Rough figures, taken from calculations and perturbed at random.

Approximate r2SCAN+rVV10 with HSE06 band edges | cubic GaP(110) covered by trigonal Sc2C(01-11) (remark: this method failed a lab check: a barrier's change between two metals on one substrate) | barrier height Φ_Bp | about 2.53 eV
Approximate r2SCAN with HSE06 band edges puts the barrier height Φ_Bp for a Ru2Si contact on H-terminated diamond(111) (remark: this method failed its lab check) at 0.40 eV.
The approximate r2SCAN with HSE06 band edges result for the barrier height Φ_Bp of the interface between crystalline Zr3MoC4 and HfO2, with 4.5 O/nm² at the interface (remark: a learned potential made the glass; doubtful) is about 4.38 eV.
For rock-salt MgO(100) covered by L12 ScRh3(100) (remark: this method failed a lab check: a barrier's change between two metals on one substrate), we find the approximate r2SCAN+rVV10 with HSE06 band edges barrier height Φ_Bp to be about 2.6 eV.
For tetragonal AgTaF6(102) covered by cubic CoAl(110) (remark: this method failed a lab check: a barrier's change between two metals on one substrate), the approximate r2SCAN+rVV10 with HSE06 band edges barrier height Φ_Bp is about 3.18 eV.
Approximate r2SCAN with HSE06 band edges predicts the barrier height Φ_Bp for a TaC contact on AlGaN2(000-1) (remark: this method failed its lab check) to be about 2.96 eV.
Result for cubic YN(100) covered by fcc Al(111) (remark: this method failed a lab check: a barrier's change between two metals on one substrate), approximate r2SCAN+rVV10 with HSE06 band edges level, barrier height Φ_Bp: 0.96 eV.
Result for a Pd3B contact on InP(110) (remark: this method failed its lab check), approximate r2SCAN with HSE06 band edges level, barrier height Φ_Bp: about 0.97 eV.
This section concerns 6H SiC(10-10) covered by cubic MgPd(100) (remark: this method failed a lab check: a barrier's change between two metals on one substrate), whose barrier height Φ_Bp in approximate r2SCAN+rVV10 with HSE06 band edges is 1.5 eV.
If you need the barrier height Φ_Bp for Fe2P on ZnO(000-1) (remark: this method failed its lab check), approximate r2SCAN with HSE06 band edges gives about 1.88 eV.
The entry for Ir2Si on Si(001), with segregated N (remark: this method failed its lab check) records the approximate r2SCAN with HSE06 band edges barrier height Φ_Bp as about 0.08 eV.
Q: What is the approximate r2SCAN+rVV10 with HSE06 band edges barrier height Φ_Bp for tetragonal KAgO(110) covered by orthorhombic ZrPtGe(001) (remark: this method failed a lab check: a barrier's change between two metals on one substrate)? A: 2.29 eV.
